## Zn(0001) on Ca-ended CaZrO3(010) (orthorhombic perovskite structure)
ML-r2SCAN+rVV10 results
remark: this method failed a lab check
work of separation: 0.85 J/m²